| Formula | Symmetry | System | Functional | Solution energy referenced to the solute's elemental chemical potential [eV] |
|---|---|---|---|---|
| Au (gold) | Fm$\bar{3}$m | dilute Cr solute | ML-r²SCAN | -0.3 |
| Ir (iridium) | Fm$\bar{3}$m | dilute Mn solute | ML-r²SCAN | -0.9 |